{"formula": "CaCuGeNbO6", "sg": "R3, rhombohedral", "xc": "ML-HSE", "remark": "without LO-TO splitting", "maximum zone-center phonon frequency (no LO-TO splitting) [cm^-1]": 817}
{"formula": "NiTa2O6", "sg": "P21/c, monoclinic", "xc": "ML-r2SCAN+U", "remark": "without LO-TO splitting", "maximum zone-center phonon frequency (no LO-TO splitting) [cm^-1]": 899}
{"formula": "AgVSe2", "sg": "R-3m, rhombohedral", "xc": "ML-r²SCAN", "remark": "without LO-TO splitting", "maximum zone-center phonon frequency (no LO-TO splitting) [cm^-1]": 291}
{"formula": "Sr3Mo2O9", "sg": "R-3c, rhombohedral", "xc": "ML-HSE", "remark": "without LO-TO splitting", "maximum zone-center phonon frequency (no LO-TO splitting) [cm^-1]": 886}
{"formula": "Sr3CaU4O16", "sg": "P31m, trigonal", "xc": "ML-r²SCAN", "remark": "without LO-TO splitting", "maximum zone-center phonon frequency (no LO-TO splitting) [cm^-1]": 747}
{"formula": "Cu2P8Se3Br2", "sg": "Pbcm, orthorhombic", "xc": "ML-r2SCAN+rVV10", "remark": "without LO-TO splitting", "maximum zone-center phonon frequency (no LO-TO splitting) [cm^-1]": 484}
{"formula": "BaZr(VO4)2", "sg": "C2/m, monoclinic", "xc": "ML-r²SCAN", "remark": "without LO-TO splitting", "maximum zone-center phonon frequency (no LO-TO splitting) [cm^-1]": 970}
{"formula": "Ba3Ca4Mg8ZnCu8", "sg": "C2, monoclinic", "xc": "ML-r²SCAN", "remark": "without LO-TO splitting", "maximum zone-center phonon frequency (no LO-TO splitting) [cm^-1]": 260}
{"formula": "PdGe2Te4", "sg": "R-3m", "xc": "ML-r²SCAN", "remark": "without LO-TO splitting", "maximum zone-center phonon frequency (no LO-TO splitting) [cm^-1]": 216}
{"formula": "Y4Si3", "sg": "I-43d, cubic", "xc": "ML-r²SCAN", "remark": "without LO-TO splitting", "maximum zone-center phonon frequency (no LO-TO splitting) [cm^-1]": 293}
{"formula": "BaSrZrO4", "sg": "I4mm", "xc": "ML-r²SCAN", "remark": "without LO-TO splitting", "maximum zone-center phonon frequency (no LO-TO splitting) [cm^-1]": 602}
{"formula": "Mg48Al7Sn8Rh", "sg": "P6mm", "xc": "ML-r²SCAN", "remark": "without LO-TO splitting", "maximum zone-center phonon frequency (no LO-TO splitting) [cm^-1]": 327}
{"formula": "BaTm18Cu2W3O40", "sg": "P1", "xc": "ML-PBEsol+U", "remark": "without LO-TO splitting", "maximum zone-center phonon frequency (no LO-TO splitting) [cm^-1]": 778}
{"formula": "BaO", "sg": "Fm-3m", "xc": "ML-PBE0", "remark": "without LO-TO splitting", "maximum zone-center phonon frequency (no LO-TO splitting) [cm^-1]": 146}
{"formula": "Lu2Ta6Cd3Hg4O23", "sg": "P21, monoclinic", "xc": "ML-r²SCAN", "remark": "without LO-TO splitting", "maximum zone-center phonon frequency (no LO-TO splitting) [cm^-1]": 911}
{"formula": "Ti3TaO4", "sg": "Pm-3m, cubic", "xc": "ML-r²SCAN", "remark": "without LO-TO splitting", "maximum zone-center phonon frequency (no LO-TO splitting) [cm^-1]": 528}